# Neural-network predictions for known or invented materials (not first-principles results)

MgGeWO6 in P42nm by ML-G0W0 with spin-orbit coupling → predicted E_gap 3.57 eV
Cr₄Sc₃N(111) surface in Pm3̄m by ML-r²SCAN → γ_surf 1.59 J/m^2
Cmcm Nb₂B₃(010)/P6₃mc zinc oxide (112̄0) stack by ML-r2SCAN+rVV10 (remark: this method failed a lab check) → ideal work of separation 2.88 J/m^2
amorphous Ge33Ga10S29Se28 by ML-HSE06 (remark: a learned potential made the glass) → predicted bandgap energy with band tails omitted 2.30 eV